Machine-learning estimates, not calculations

estimated r2SCAN+rVV10 run on cubic ZnGa2O4 (110) on orthorhombic BaZnF4 (010) finished: work of separation = 0.84 J/m²
estimated r2SCAN+rVV10 run on monoclinic HfO2 (11-1) on cubic LuN (100) finished: work of separation = 1.29 J/m²
estimated r2SCAN+rVV10 run on P6/mmm LaGa2(10-11) on I4/mcm SrS2(112) (remark: this method failed a lab check: work of separation) finished: work of separation = 1.51 J/m²
estimated r2SCAN+rVV10 run on rhombohedral Bi (01-12) on tetragonal AlGaAs2 (100) [zincblende (110)] (remark: this method failed a lab check: work of separation) finished: work of separation = 0.74 J/m²
estimated r2SCAN+rVV10 run on cubic YPt3 (100) on hexagonal SrAg5 (0001) finished: work of separation = 3.23 J/m²
estimated r2SCAN+rVV10 run on tetragonal TiAlN2 (001) [rock salt (100)] on hexagonal Hf (10-10) finished: work of separation = 2.94 J/m²
estimated r2SCAN+rVV10 run on tetragonal Hf3Si2 (110) on cubic TiTc (110) finished: work of separation = 4.74 J/m²
estimated r2SCAN+rVV10 run on P63/mmc PdTe(10-10) on Pa-3 MgTe2(110) (remark: this method failed a lab check: work of separation) finished: work of separation = 0.65 J/m²